Estimates, from a fitted model

# ML-estimated Debye temperature θ_D [K]; ML-estimated formation enthalpy [eV/atom]; ML-estimated highest optical phonon frequency [cm⁻¹]; ML-estimated compression modulus [GPa]; ML-estimated shear modulus [GPa]
gallium bismuth oxide GaBi₂O₅: 290 -1.51 745 76 40
Mg-Ga compound Mg₀.₉Ga₀.₁: 370 -0.07 284 38.3 21
chromium molybdate (Cr₂Mo₃O₁₂): 380 -2.07 975 57 32
Gd-Be-Pt compound Gd₄Be₃₃Pt₁₆: 360 -0.66 675 172 73
europium praseodymium magnesium germanide Eu₀.₃Pr₁.₇MgGe₂: 290 -0.83 259 66 46
GdSi₂W₂N: 390 -0.67 600 199 120
CsGaOF2: 240 -2.72 758 35.6 19
Er-Ga-Mn compound ErGa₅Mn: 330 -0.37 275 89 57